Estimates, from a fitted model

# ML-estimated static dielectric constant; ML-estimated shear modulus μ [gigapascals]
Ba2 Ca1 Ge2 O7, 10.3, 37.0
Dy2 S7 Si2, 10.8, 25.1
Ca1 O4 Zn3, 9.5, 36.1
La4 Li3 O8 Rb1 (R-3), 22.1, 43.5
Ge2 O7 Sn1 Sr2 (P-42_1m), 12.5, 30.4
O9 Si3 Sr1 Zr1, 8.0, 56
Ge1 La1 Li1 O7 Y2, 15.4, 57
Ca0.75Cd0.25F2, 8.0, 39.9
Br2 Ni1 O6, 5.9, 20.7
As7 Cd6 In3, 21.5, 23.0
NdRuNbO6, 25.8, 55
Ca1 O9 Sb2 Sr3, 14.2, 63
Mg1 S4 Y2, 11.4, 24.2
Ba2Ce0.018Nd0.1Dy0.9NbO6.04, 41.8, 77
Ca3 Hg1 O4 (Fm-3m), 12.9, 55
Br1 Er1 Fe2 O4, 14.4, 40.7
AlS (P-6m2), 8.3, 20.4
Y0.99Sm0.01NbO4, 18.1, 64
LiAlC, 13.8, 121
CSN, 4.38, 5.7
Mg1 O6 Sr2 Te1, 13.9, 80
Sr0.25Ca0.75MnO3, 36.2, 105
DyPtTaS6, 18.8, 28.9
H5 Na1 Ni1 Rb2, 6.9, 11.6
Ge5 Na2 O12 Zn1, 8.9, 35.6
HoFe2S4, 17.9, 28.9
Be2 Nd2 O5, 23.3, 85
NaK3SiO4, 8.0, 20.4
BaLa2Si5SnO16, 9.1, 49.8
CoCrSiO4(OH), 8.5, 70
H2 O4 Si1 Sr1, 8.1, 36.2
Al1 C1 Cs1, 13.7, 26.7